Provenance: each value below was estimated by a machine-learned model emulating the named method, and none was calculated or measured. Some random noise has been added.

For a system consisting of interstitial Sc and Ga at a site normally held by Si on neighbouring sites in Si (Fd-3m) (remark: all defects neutral), the estimated HSE06 pair binding energy is 1.70 eV.
The estimated HSE06 result for the neutral-pair binding energy of the first-neighbour pair formed by the F interstitial and the Ni_Ge substitutional defect in SiGe is 0.2 eV.
The predicted neutral-pair binding energy (positive when the pair is more stable than its separate neutral parts) for an extra Cu atom between lattice sites and Sb substituting for Si on neighbouring sites in SiGe (F-43m), using estimated HSE06, is about 0.4 eV.
The estimated HSE06 functional places the defect binding energy (pair and separate parts all uncharged, positive means bound) for the 1NN complex of the Au-on-Si substitution with a single Pd atom replacing Si in SiGe at 0.2 eV.
The predicted binding energy (cost of moving the two defects far apart, all species neutral) for a single S atom replacing Si with one Re atom in place of a host Si atom as its nearest neighbour in SiGe, using estimated HSE06, is 1.49 eV.
Entry for a single vanadium atom replacing Si directly beside a single Ca atom replacing Ge in SiGe: estimated HSE06 pair dissociation energy (energy needed to split the neutral pair into isolated neutral defects) = 3.2 eV.
Estimated HSE06 binding energy of the added interstitial for the complex formed when an interstitial Ru atom joins a vacancy whose nearest neighbours include one C in Si (Fd-3m) (remark: all defects neutral): 5.0 eV.
In the case of an interstitial Co atom attached to the vacancy-dopant cluster As2V in Si (Fd-3m), the sequential binding energy (energy with which the preformed neutral cluster holds one further neutral interstitial) from estimated HSE06 is about 3.1 eV.
For Mn at an interstitial site held at the vacancy-dopant cluster In4V in Si, the trapping energy (energy released when the neutral cluster binds one more neutral interstitial) at the estimated HSE06 level of theory is 1.7 eV.
With exchange and correlation described by estimated HSE06, the interstitial binding energy (relative to the existing neutral cluster and a distant neutral interstitial, positive if bound) for the B3V cluster in germanium with the W_i defect attached is about 5.1 eV.
The total binding energy that estimated HSE06 assigns to a vacancy with one Ge and three S on neighbouring lattice sites in Si (remark: all defects neutral) is 8.67 eV.
With exchange and correlation described by estimated HSE06, the defect-pair binding energy for the 1NN complex of one Ni atom in an interstitial position with substitutional Cr on the Ge site in Ge (remark: all defects neutral) is 1.7 eV.
Within estimated HSE06, the interstitial trapping energy for a vacant site bordered by two Bi in substitutional positions in silicon after capturing the S_i defect (remark: all defects neutral) comes to 3.1 eV.
For the 1NN complex of a single Pd atom replacing Si with substitutional Li on the Si site in silicon, estimated HSE06 gives the binding energy (cost of moving the two defects far apart, all species neutral) as 1.7 eV.
According to estimated HSE06, the overall cluster binding energy (all species neutral, positive when more stable than the fully separated parts) for a dopant-vacancy complex of composition SSn3V in Ge equals 4.17 eV.
For the binding energy (drop in energy from two distant neutral defects to one neutral pair) of Co at an interstitial site and interstitial Ta in adjacent positions in the SiGe, ordered as zinc blende (the real alloy is random) lattice, estimated HSE06 yields 1.30 eV.
The estimated HSE06 cumulative binding energy for the BeMg3V cluster in Si (remark: all defects neutral) is 6.2 eV.
For a single W interstitial next to the Nb_Si substitutional defect in SiGe (F-43m) (remark: all defects neutral), we find the estimated HSE06 defect-pair binding energy to be 1.34 eV.
